These calculated values have been blurred a little, so none is exact

formula & space group & case & method & remark & result \\
\hline
ordered Hf₀.₅Zr₀.₅O₂ & No. 7 & pair made of a strontium-for-hafnium substitution and an yttrium-for-zirconium substitution (Sr_Hf–Y_Zr), ordered alloy phase & approximate HSE & the host may rearrange around Sr_Hf–Y_Zr(0) & transition level below conduction band (0/-1) 4.69 eV \\
wurtzite GaN & P63mc & vacancy of Ga next to interstitial F & approximate HSE & v_Ga–F_i(0) can rearrange into a lower defect; v_Ga–F_i can rearrange into a lower defect & transition level below conduction band (+1/0) 1.92 eV \\
bixbyite Y₂O₃ & - & pair made of a silicon-for-yttrium substitution and a zirconium-for-yttrium substitution (Si_Y–Zr_Y) & approximate HSE & - & transition level below conduction band (+2/0) 1.67 eV \\